At the ML-r2SCAN+U and HSE06 level, Cs2CuO3 in Cmce shows an electronic part of the relative permittivity (εel) of 3.3.